Surrogate-model predictions

Li substituting for Mo paired with the Ti-on-Mo substitution at nearest-neighbour distance in bulk 2H-MoS2 was studied in ML-HSE06, where its binding energy in the neutral charge state equals 0.76 eV.
Lu on Hf's site next to Lu on Hf's site in polar orthorhombic HfO2 was studied in ML-predicted HSE06, where its reaction energy gain for Lu_Hf(0) + Lu_Hf(0) → Lu_Hf–Lu_Hf(0) equals 0.73 eV.
Within estimated HSE06, sulfur in place of one oxygen atom paired with an Y_Zr substitution in HfZrO4 (space group Pc) (an ordered alloy) is found to have a Fermi-level-dependent binding energy at the host's own trapped hole's level of 1.29 eV.
Mg on Si's site next to interstitial O in α-quartz SiO2 was studied in ML-predicted HSE06, where its binding energy with pair and constituents neutral equals 2.5 eV.
Within surrogate HSE06, Sb on the B sublattice immediately neighbouring a single N vacancy in BN (space group F-43m) is found to have an energy released by the reaction Sb_B(0) + v_N(-1) → Sb_B–v_N(-1) of 6.52 eV.
The B_Si-C_i complex in beta-Si3N4 was studied in surrogate HSE06, where its binding energy (attraction positive) for B_Si(-1) + C_i(-1) → B_Si–C_i(-2) equals 0.1 eV.
Substitutional Mg on the In sublattice next to Mn substituting for In in bixbyite In2O3 was studied in surrogate HSE06, where its energy lowering upon pairing, Mg_In(-1) + Mn_In(0) → Mg_In–Mn_In(-1) equals 0.03 eV.
Within surrogate HSE06, the 1NN complex of a vacant Ge site with substitutional Sn on the Ge site in SiGe, ordered as zinc blende (the real alloy is random) is found to have a pair binding energy (Sn_Ge(0) + v_Ge(-1) → Sn_Ge–v_Ge(-1)) of 0.44 eV.
A Hf_Ti substitution paired with Na replacing a Ti atom in tetragonal SrTiO3 was studied in ML-HSE06, where its pair binding energy for a Fermi level at mid-gap equals -0.15 eV.
As substituting for N immediately neighbouring the Fe-on-Al substitution in wurtzite AlN was studied in ML-HSE06, where its binding energy (attraction positive) for As_N(+3) + Fe_Al(+1) → As_N–Fe_Al(+4) equals 0.92 eV.
Within ML-estimated HSE06, a nearest-neighbor pair of an O vacancy and Mn on the Ti site in rutile TiO2 is found to have an energy lowering upon pairing, Mn_Ti(0) + v_O(+2) → Mn_Ti–v_O(+2) of 0.11 eV.
Within ML-estimated HSE06, interstitial Be next to interstitial Na in wurtzite GaN is found to have a complex binding energy for total charge +3 of -0.75 eV.
Within ML-HSE06, Nb occupying one C site and Cl occupying one C site side by side in diamond is found to have a binding energy (positive if they attract) (Fermi level at the conduction band's bottom) of 4.17 eV.
Within ML-HSE06 hybrid DFT, vanadium at an interstitial site adjacent to Zn-site Nb in ZnO is found to have an E<sub>bind</sub> (Nb<sub>Zn</sub>[2+] + vanadium<sub>i</sub>[+] ⇌ (Nb<sub>Zn</sub>-vanadium<sub>i</sub>)[3+], isolated defects minus complex) of -0.75 eV.
Within surrogate HSE06, the C_Ge-Na_i complex in germanium is found to have a binding energy for C_Ge(0) + Na_i(+1) → C_Ge–Na_i(+1) of -0.13 eV.
The Sb-on-Al substitution and one Be atom in place of a host Al atom on neighbouring sites in rhombohedral LaAlO3 was studied in estimated HSE06, where its binding energy (positive if they attract) (Fermi level at the valence band's top) equals -0.27 eV.